Task: estimate the ML-r²SCAN result for YRh3Ge [I4mm].
Answer: E_f -0.72 eV atom⁻¹

Task: estimate the ML-r²SCAN result for RhTe2 deposited on AlGaN2 (0001).
Answer: interface energy E_int 1.42 J/m²

Task: estimate the ML-r²SCAN result for TeAlOx glass (Te:Al = 69:31) (remark: a learned potential made the glass).
Answer: static dielectric constant 14.7

Q: What does ML-r²SCAN give for monoclinic BaSiB2Se6 [P21/c, #14]?
A: The electron effective mass is 1.21 mₑ.

Task: estimate the ML-r²SCAN result for the (102) surface of LaWC2 [P4/nmm].
Answer: work function 2.98 eV

Task: estimate the ML-r²SCAN result for tetragonal Mg8Rh2Sr [P41, #76].
Answer: rigidity modulus 23.4 GPa

Task: estimate the ML-r2SCAN+rVV10 result for Al-Hf-Bi-O-N glass (cation ratio Al:Hf:Bi = 42:31:27, N/(N+O) = 0.49) (remark: a learned potential made the glass).
Answer: density 7.21 g/cm^3

Task: estimate the ML-r2SCAN with HSE06 band edges result for a substitutional C impurity at the Se site in orthorhombic Ag2PSe3 (silver hexaselenohypodiphosphate) [P212121, #19] (remark: further charges may be stable).
Answer: (0/-) CTL above the VBM 0.67 eV